Formula  Space group  Theory  k-linear spin-splitting coefficient of the valence band [eV Å]
hafnium pyrophosphate  #15  ML-r2SCAN + spin-orbit coupling  0.000
CaSr<sub>2</sub>TeO<sub>6</sub>  #148  ML-r2SCAN + spin-orbit coupling  0.000
Zr<sub>2</sub>AgLa<sub>5</sub>O<sub>7</sub>Se<sub>5</sub>  #62  ML-r2SCAN + spin-orbit coupling  0.000
Po<sub>5</sub>Sb<sub>2</sub>As<sub>3</sub>I<sub>2</sub>Br<sub>3</sub>  #162  ML-r2SCAN + spin-orbit coupling  0.000
C28H32CdN2O4Nb2S4  P-1  ML-r2SCAN + spin-orbit coupling  0.000
SnCa<sub>2</sub>B<sub>2</sub>O<sub>7</sub>  #6  ML-r2SCAN + spin-orbit coupling  0.061
Hf<sub>3</sub>PbSr<sub>4</sub>O<sub>12</sub>  #229  ML-r2SCAN + spin-orbit coupling  0.000
Pa<sub>2</sub>PbS<sub>6</sub>  #162  ML-r2SCAN + spin-orbit coupling  0.000
Sr<sub>3</sub>Si<sub>4</sub>P<sub>6</sub>  #11  ML-r2SCAN + spin-orbit coupling  0.000
InAl<sub>3</sub>F<sub>12</sub>  #217  ML-r2SCAN + spin-orbit coupling  0.011
C<sub>16</sub>H<sub>14</sub>O<sub>4</sub>  #2  ML-r2SCAN + spin-orbit coupling  0.000
VAl<sub>2</sub>Sc<sub>2</sub>BaSe<sub>10</sub>  #146  ML-r2SCAN + spin-orbit coupling  0.145
Bi2AlSe4Br  C2/m  ML-r2SCAN + spin-orbit coupling  0.000
Ca2RuH6  Fm-3m  ML-r2SCAN + spin-orbit coupling  0.000
N<sub>12</sub>H<sub>18</sub>  #13  ML-r2SCAN + spin-orbit coupling  0.000
RhPtCuS<sub>4</sub>  #74  ML-r2SCAN + spin-orbit coupling  0.000
Cs2RuO2F4  C2/m  ML-r2SCAN + spin-orbit coupling  0.000
Tl4Ta2Se11  P-1  ML-r2SCAN + spin-orbit coupling  0.000
BaMoN3  C2/m  ML-r2SCAN + spin-orbit coupling  0.000
TaLiS<sub>3</sub>  #12  ML-r2SCAN + spin-orbit coupling  0.000
NbRhCa<sub>2</sub>O<sub>6</sub>  #14  ML-r2SCAN + spin-orbit coupling  0.000
GaInZnTe<sub>2</sub>S<sub>2</sub>  #5  ML-r2SCAN + spin-orbit coupling  0.305
C<sub>12</sub>H<sub>10</sub>N<sub>2</sub>O<sub>7</sub>Te<sub>2</sub>Zn<sub>2</sub>  #2  ML-r2SCAN + spin-orbit coupling  0.000
V<sub>2</sub>LuLiO<sub>7</sub>  #14  ML-r2SCAN + spin-orbit coupling  0.000